Estimates, from a fitted model

Recall: the ML-estimated lattice thermal conductivity of Rb2K4Se3 is 1.85 W/(m K).